Machine-learning estimates for real and hypothetical materials.

We ran an ML model of the study of adsorption in HSE06 (starting from r²SCAN+rVV10's structures) on an orthorhombic Fe4Ti3SbP6O27(010) slab (space group Cmc2_1, #36) and found that its adsorption energy of S by HSE06 is 0.13 eV.

When O vacancy in C15H12N4O4S (space group P-1) is calculated with ML-DD-RSH-CAM (remark: further charges may be stable), the transition level above valence band (+1/0) is 0.61 eV.